Y2Rh5SiNi2 (space group P4/mbm); ML-DFT (r2SCAN); light transmittance τv of a 10 nm layer 22 %
AlFe16Ag3Pt20 (space group Pmma); ML-DFT (r2SCAN); ρλ product along the best axis 11 ×10⁻¹⁶ Ω m²
Ir4Al3 (space group R-3m); ML-DFT (r2SCAN); maximum local magnetic moment 0.24 μ_B
CaBa2O4 (space group I41/a), (101) facet; ML-DFT (r2SCAN); position of filled surface states above the valence band edge 0.35 eV
RaCe2Zr2CrO12 (space group Pc); ML-r2SCAN+U; splitting between the top valence band and the next same-spin band 0.01 eV
HfMoB2 (space group Pmc21); ML-DFT (r2SCAN); Re(ε) at 633 nm 4
KLiZrTe3 (space group P21/m); ML-r2SCAN+rVV10; n-type DOS effective mass 1.6 m0
LiGa(SO4)2 (space group I-4); ML-r2SCAN shifted to the HSE06 gap; E_onset (direct absorption, α = 10/μm) 8.1 eV
Cs2LiYI6 (space group P2/c); ML-r2SCAN + SOC; magnitude of the valence-band spin splitting 0.0 meV
Zr4RuGe (space group I422); ML-DFT (r2SCAN); volume-specific absorption cross-section σ_abs/V of a small sphere in H₂O (400–700 nm) 14 μm²/μm³
Rb9HgRuAu3I10 (space group R-3m); ML-HSE06+D3; predicted direct gap Eg^dir 2.6 eV
CrScS3 (space group R-3); ML-r2SCAN+rVV10; transverse wave speed cT 3.8 km s⁻¹